amorphous hafnium oxide with a Cr3Nb overlayer
functional: ML-r2SCAN
remark: a learned potential made the glass
unrelaxed work of adhesion: 3.07 J/m²

amorphous hafnium oxide with a crystalline NiRh overlayer
functional: ML-r2SCAN
remark: a learned potential made the glass
unrelaxed work of adhesion: 1.48 J/m²

Pt3Ru on amorphous HfO2
functional: ML-r2SCAN
remark: a learned potential made the glass
unrelaxed work of adhesion: 1.64 J/m²

amorphous hafnium oxide with a crystalline HfAlN2 overlayer
functional: ML-r2SCAN
remark: a learned potential made the glass
unrelaxed work of adhesion: 3.33 J/m²

amorphous hafnium oxide with an Al3Y overlayer
functional: ML-r2SCAN
remark: a learned potential made the glass
unrelaxed work of adhesion: 2.20 J/m²

amorphous hafnium oxide with a W3La overlayer, interfacial oxygen 4.5 nm⁻²
functional: ML-r2SCAN
remark: a learned potential made the glass
unrelaxed work of adhesion: 2.98 J/m²

largely disordered Zr3Cr on amorphous HfO2
functional: ML-r2SCAN
remark: a learned potential made the glass
unrelaxed work of adhesion: 3.93 J/m²

largely disordered Tl3Rh on amorphous HfO2
functional: ML-r2SCAN
remark: a learned potential made the glass
unrelaxed work of adhesion: 0.44 J/m²

crystalline Hf3V on amorphous HfO2 with 4.5 O/nm² between them
functional: ML-r2SCAN
remark: a learned potential made the glass
unrelaxed work of adhesion: 3.54 J/m²

amorphous hafnium oxide with an AuMo overlayer, interfacial oxygen 2 nm⁻²
functional: ML-r2SCAN
remark: a learned potential made the glass
unrelaxed work of adhesion: 2.12 J/m²

amorphous silica with a crystalline Hf3Nb overlayer
functional: ML-r2SCAN
remark: a learned potential made the glass
unrelaxed work of adhesion: 3.40 J/m²

amorphous zirconia with a largely disordered BaSr overlayer, interfacial oxygen 2 nm⁻²
functional: ML-r2SCAN
remark: a learned potential made the glass
unrelaxed work of adhesion: 3.49 J/m²